Learned estimates of DFT results for materials that may not exist (not simulated directly)

ML-HSE06 run on AgAl(SeO4)2 (space group No. 147) finished: predicted band gap Eg = 4.52 eV
ML-HSE06 run on Cs2Li2B2As4O15 (space group No. 2) finished: predicted band gap Eg = 5.85 eV
ML-HSE06 run on Pt2TeSe6 (space group No. 162) finished: predicted band gap Eg = 0.05 eV
ML-HSE06 run on Nd2Ge2O5Se2 (space group No. 139) (remark: 4f levels left out) finished: predicted band gap Eg = 1.42 eV
ML-HSE06 run on Mo5O7F3 (space group No. 58) finished: predicted band gap Eg = 0.60 eV
ML-HSE06 run on Nb3V2Fe3ReSb3 (space group No. 216) finished: predicted band gap Eg = 0.00 eV
ML-HSE06 run on Ge2H2S3 (space group No. 114) finished: predicted band gap Eg = 3.64 eV
ML-HSE06 run on Sr3As4O12Br2 (space group No. 148) finished: predicted band gap Eg = 4.73 eV
ML-HSE06 run on Ag2Ge2Sb2Se5S (space group P21) finished: predicted band gap Eg = 1.51 eV
ML-HSE06 run on LiGa3P2Se2 (space group No. 42) finished: predicted band gap Eg = 2.18 eV
ML-HSE06 run on Rb2LaTa5O15 (space group No. 127) finished: predicted band gap Eg = 4.11 eV
ML-HSE06 run on Ba2InBiSb (space group No. 162) finished: predicted band gap Eg = 0.00 eV
ML-HSE06 run on NiAsO2I (space group No. 11) finished: predicted band gap Eg = 2.66 eV
ML-HSE06 run on Sr4Re3TcN12 (space group P41212) finished: predicted band gap Eg = 2.21 eV
ML-HSE06 run on NaFeSnO4 (space group No. 26) finished: predicted band gap Eg = 3.27 eV
ML-HSE06 run on Ca3Ti2CO8 (space group No. 187) finished: predicted band gap Eg = 2.59 eV
ML-HSE06 run on BaAl2Si2 (space group No. 62) finished: predicted band gap Eg = 0.00 eV
ML-HSE06 run on Ca8Sc8MoTi7N24 (space group No. 1) finished: predicted band gap Eg = 0.96 eV
ML-HSE06 run on Ba3Ca2Sn2H6O11 (space group No. 147) finished: predicted band gap Eg = 4.86 eV
ML-HSE06 run on Yb2Zr2TlS10 (space group No. 185) finished: predicted band gap Eg = 0.16 eV
ML-HSE06 run on BeInAsTe (space group No. 156) finished: predicted band gap Eg = 1.46 eV
ML-HSE06 run on GdMo2SbO9 (space group C2/c) finished: predicted band gap Eg = 4.26 eV
ML-HSE06 run on Ca2PtAlO6 (space group No. 14) finished: predicted band gap Eg = 0.00 eV
ML-G0W0 with spin-orbit coupling run on Ga5P3Te3 (space group No. 8) finished: predicted band gap Eg = 1.08 eV